These calculated values have been blurred a little, so none is exact.

The valence-band edge of MgAl₂S₄ above that of MoS₂ for monolayer MoS₂ stacked on monolayer MgAl₂S₄ (remark: this method failed a lab check: barrier for holes), according to approximate r2SCAN+rVV10 with HSE06 band edges, is -0.1 eV.
Density functional theory with approximate r2SCAN+rVV10 with HSE06 band edges puts the valence-band edge of PtSe₂ above that of Mo₀.₇₅W₀.₂₅S₂ for Mo0.75W0.25S2 on PtSe2 (remark: this method failed a lab check: barrier for holes) at 0.00 eV.
Applied to monolayer PtTe₂ stacked on monolayer PtS₂ (remark: this method failed a lab check: barrier for holes), approximate r2SCAN+rVV10 with HSE06 band edges gives the valence-band edge of PtS₂ above that of PtTe₂ as -2.56 eV.
The table lists the approximate r2SCAN+rVV10 with HSE06 band edges valence-band edge of SnS₂ above that of SnSe₂ for monolayer SnSe₂ stacked on monolayer SnS₂ (remark: this method failed a lab check: barrier for holes) as about -0.85 eV.
The approximate r2SCAN+rVV10 with HSE06 band edges value of the valence-band edge of HfNBr above that of ZrS₃ for monolayer ZrS₃ stacked on monolayer HfNBr (remark: this method failed a lab check: barrier for holes) is about -0.46 eV.
Checked the approximate r2SCAN+rVV10 with HSE06 band edges valence-band edge of Mo₀.₂₅W₀.₇₅Te₂ above that of WTe₂ for monolayer WTe₂ stacked on monolayer W₀.₇₅Mo₀.₂₅Te₂ (remark: this method failed a lab check: barrier for holes) and got -0.36 eV.
Going by approximate r2SCAN+rVV10 with HSE06 band edges, the valence-band edge of In₂Se₃-up above that of PbI₂ for monolayer PbI₂ stacked on monolayer In2Se3-up (remark: this method failed a lab check: barrier for holes) should be about -0.54 eV.
If you need the valence-band edge of Mo₀.₅W₀.₅Se₂ above that of WTeSe for monolayer WTeSe stacked on monolayer W₀.₅Mo₀.₅Se₂ (remark: this method failed a lab check: barrier for holes), approximate r2SCAN+rVV10 with HSE06 band edges gives about 0.37 eV.
Using approximate r2SCAN+rVV10 with HSE06 band edges, we find that the valence-band edge of GaTe above that of MgPSe₃ for monolayer MgPSe₃ stacked on monolayer GaTe (remark: this method failed a lab check: barrier for holes) is 1.0 eV.
The approximate r2SCAN+rVV10 with HSE06 band edges valence-band edge of WTe₂ above that of ZrSe₂ for ZrSe2 on WTe2 (remark: unreliable, as it has next to no gap; this method failed a lab check: barrier for holes) is 0.99 eV.
The valence-band edge of MoTeS above that of PtSeS obtained with approximate r2SCAN+rVV10 with HSE06 band edges for monolayer PtSeS stacked on monolayer MoTeS (remark: this method failed a lab check: barrier for holes) is 0.6 eV.
The entry for In2Se3-tet on PtSeTe (remark: this method failed a lab check: barrier for holes) records the approximate r2SCAN+rVV10 with HSE06 band edges valence-band edge of PtSeTe above that of In₂Se₃-tet as about 0.69 eV.
For monolayer ZrS₃ stacked on monolayer GaSe (remark: this method failed a lab check: barrier for holes), the approximate r2SCAN+rVV10 with HSE06 band edges valence-band edge of GaSe above that of ZrS₃ is about -0.1 eV.
